Estimates, from a fitted model

Table. ML-estimated elastic stiffness constant C44 [GPa].
TmGeNi2B2 = 71
Nd6Zr4WO20 = 77
Ge0.9Pb0.1 = 49
HfBr4 = 5.3
Al0.72Sn0.08Co6.32W0.88 = 150
P-3m1 CaAg2O2 = 26
Co0.76Fe0.19O = 70
NaSmAg3PSe6 = 17
HoCu2B2C = 51
Sn2Mo = 66
CdHf = 65
EuTe0.9S0.1 = 18
EuTi0.91Nb0.09O3 = 100
SnSe0.8Te0.2 = 21
Sb5.8Te1.2Mo3 = 72
BeFe2O4 = 90